A fitted model's guesses for materials that may not exist.

ML-r2SCAN+rVV10 with HSE06 band edges run on cubic MgTe (F-43m), Sc-on-Mg substitution (remark: further charges may be stable) finished: (+/0) charge transition level above the VBM = 2.45 eV
ML-HSE06 run on monoclinic LiBe4P3 (Cm), Al-on-Be substitution (remark: further charges may be stable) finished: (+/0) charge transition level above the VBM = 1.50 eV
ML-r2SCAN+rVV10 with HSE06 band edges run on CdGeAs2 (I-42d), O on As's site (remark: further charges may be stable) finished: (+/0) charge transition level above the VBM = 0.34 eV
ML-DD-RSH-CAM run on CaZrSi2O7 (C2), Si on Ca's site (remark: further charges may be stable) finished: (+/0) charge transition level above the VBM = 5.98 eV
ML-DD-RSH-CAM run on orthorhombic RbTlTe (Pnma), missing Te atom (remark: further charges may be stable) finished: (+/0) charge transition level above the VBM = 1.13 eV
ML-r2SCAN with HSE06 band edges run on Cu2MgSnS4 (I-42m), Ca on Sn's site (remark: further charges may be stable) finished: (+/0) charge transition level above the VBM = 0.19 eV
ML-HSE06 run on tetragonal Nb2Ir2GaSb (I-42d), Te-on-Sb substitution (remark: further charges may be stable) finished: (+/0) charge transition level above the VBM = 0.97 eV
ML-HSE06 run on tetragonal BaZnAsF (P4/nmm), F-on-As antisite (remark: further charges may be stable) finished: (+/0) charge transition level above the VBM = 0.58 eV
ML-r2SCAN with HSE06 band edges run on monoclinic BaGa2Ge2O8 (P21/c), Pt-on-Ga substitution (remark: further charges may be stable) finished: (+/0) charge transition level above the VBM = 2.93 eV
ML-HSE06 run on monoclinic YTaO4 (C2/c), Ir-on-Ta substitution (remark: further charges may be stable) finished: (+/0) charge transition level above the VBM = 1.14 eV
ML-DD-RSH-CAM run on tetragonal CdIn2GeP4 (I-4), As-on-In substitution (remark: further charges may be stable) finished: (+/0) charge transition level above the VBM = 0.98 eV
ML-HSE06 run on trigonal SrZn2N2 (P-3m1), C-on-N substitution (remark: further charges may be stable) finished: (+/0) charge transition level above the VBM = 0.31 eV
ML-r2SCAN+rVV10 with HSE06 band edges run on trigonal HfS2 (P-3m1), F-on-S substitution (remark: further charges may be stable) finished: (+/0) charge transition level above the VBM = 1.83 eV
ML-r2SCAN with HSE06 band edges run on In2O3 (R-3c), Mn on In's site (remark: further charges may be stable) finished: (+/0) charge transition level above the VBM = 1.96 eV
ML-HSE06 run on SrSnTeO6 (P312), Br on O's site (remark: further charges may be stable) finished: (+/0) charge transition level above the VBM = 3.74 eV
ML-r2SCAN with HSE06 band edges run on orthorhombic Zn2AlO2N (Cmc21), Fe-on-Zn substitution (remark: further charges may be stable) finished: (+/0) charge transition level above the VBM = 2.29 eV